# Values estimated by a neural network for known or invented materials (not first-principles results)

With ML-r²SCAN, we obtain for Ga16Si11Bi (Amm2) a bulk modulus of 72 GPa.
With ML-r²SCAN, we obtain for FeIr3Pt19W (P4/mmm) a bulk modulus of 277 GPa.
Calculations on La3AlPd7Au (P4mm) with ML-r²SCAN yield a bulk modulus of 105 GPa.
Calculations on Zr3In2Co2CuRu2 (Pm) with ML-r²SCAN yield a bulk modulus of 144 GPa.
With ML-r2SCAN+rVV10, we obtain for Hg2CdMgSeS3 (P1) a bulk modulus of 57 GPa.
Calculations on Al4BCSe (Imma) with ML-r²SCAN yield a bulk modulus of 104 GPa.
With ML-r²SCAN, we obtain for ScRh2Cu (P4/mmm) a bulk modulus of 176 GPa.
With ML-r2SCAN+U, we obtain for Sm2CoGaO6 (Cm) a bulk modulus of 190 GPa.
Calculations on ScZr2N3 (P-3m1) with ML-r²SCAN yield a bulk modulus of 247 GPa.
With ML-r2SCAN+rVV10, we obtain for Cu2ZnNiO4 (I-42m) a bulk modulus of 153 GPa.
Calculations on Cr4C3N (Pmm2) with ML-PBEsol yield a bulk modulus of 367 GPa.
With ML-r2SCAN+rVV10, we obtain for InPa2S6 (P-3) a bulk modulus of 60 GPa.
Calculations on AlHf15N8 (R3) with ML-r²SCAN yield a bulk modulus of 190 GPa.
Calculations on Zr2AsSi (P63/mmc) with ML-r2SCAN+rVV10 yield a bulk modulus of 127 GPa.
Calculations on AlGa6PbAs8 (R-3m) with ML-r²SCAN yield a bulk modulus of 65 GPa.
Calculations on Hf5Mo3O19 (P6mm) with ML-r²SCAN yield a bulk modulus of 102 GPa.
Calculations on Zn12In5Ni25Rh8 (P-62m) with ML-r²SCAN yield a bulk modulus of 174 GPa.
With ML-r²SCAN, we obtain for yttrium orthoscandate (P63cm) a bulk modulus of 163 GPa.
With ML-r2SCAN+rVV10, we obtain for HfTh5Ge3Sb (Pnma) a bulk modulus of 91 GPa.
With ML-r²SCAN, we obtain for BaNa4Mg4Si2B28 (P-1) a bulk modulus of 125 GPa.
Calculations on RuPd7Pt4 (P-3m1) with ML-r²SCAN yield a bulk modulus of 221 GPa.
Calculations on Cs3Pt2H9 (P63/mmc) with ML-r²SCAN yield a bulk modulus of 13.6 GPa.
With ML-r2SCAN+U, we obtain for Li12CdFe3(HPO4)4(PO4)4 (P-1) a bulk modulus of 79 GPa.
Calculations on Mn4Al24CrGe3 (Pmmm) with ML-r²SCAN yield a bulk modulus of 93 GPa.
With ML-r2SCAN+rVV10, we obtain for NbO2I (Ama2) a bulk modulus of 47.1 GPa.
Calculations on Ca16AuTi6TaO32 (P4/mmm) with ML-r²SCAN yield a bulk modulus of 142 GPa.
Calculations on ZrPt3 (P63/mmc) with ML-r2SCAN+rVV10 yield a bulk modulus of 251 GPa.
With ML-r2SCAN+rVV10, we obtain for Ca3Sc2S6 (R-3m) a bulk modulus of 60 GPa.
Calculations on Te3Ir12Sn (Pmm2) with ML-r²SCAN yield a bulk modulus of 135 GPa.
With ML-r²SCAN, we obtain for Y24Al7RhS48 (P1) a bulk modulus of 69 GPa.
With ML-r²SCAN, we obtain for NaBa2TcN4 (Pmmn) a bulk modulus of 62 GPa.
Calculations on MgBi2SiAs4 (I-42m) with ML-r²SCAN yield a bulk modulus of 49.4 GPa.